TaAl₃ contact to InGaAs₂ (001) by ML-r2SCAN with HSE06 band edges (remark: this method failed a lab check) -> electron barrier -0.19 eV
YIr₂ contact to AlGaN₂ (0001̄) by ML-r2SCAN with HSE06 band edges (remark: this method failed a lab check) -> electron barrier 1.16 eV
PtSn₂ contact to BAs (001) by ML-r2SCAN with HSE06 band edges (remark: this method failed a lab check) -> electron barrier 1.36 eV
Yb₃Ge₅ contact to Si (110) by ML-r2SCAN with HSE06 band edges (remark: this method failed a lab check) -> electron barrier 0.51 eV
Mo₂N contact to 4H-SiC (0001) by ML-r2SCAN with HSE06 band edges (remark: this method failed a lab check) -> electron barrier 1.46 eV
RuB₂ contact to diamond (110) by ML-r2SCAN with HSE06 band edges (remark: this method failed a lab check) -> electron barrier 4.54 eV
V₃Ge contact to GaN (0001) by ML-r2SCAN with HSE06 band edges (remark: this method failed a lab check) -> electron barrier 0.50 eV
ZrOs contact to Ge (110) by ML-r2SCAN with HSE06 band edges (remark: this method failed a lab check) -> electron barrier 0.42 eV
CaSn3 on β-Ga2O3(001) by ML-r2SCAN with HSE06 band edges (remark: this method failed a lab check) -> electron barrier 0.22 eV
VAu₂ contact to AlSb (001) by ML-r2SCAN with HSE06 band edges (remark: this method failed a lab check) -> electron barrier 1.06 eV
Cr₃Ga contact to CdS (0001̄) by ML-r2SCAN with HSE06 band edges (remark: this method failed a lab check) -> electron barrier 0.35 eV
Ti₂Ga contact to GaAs (001) by ML-r2SCAN with HSE06 band edges (remark: this method failed a lab check) -> electron barrier 0.57 eV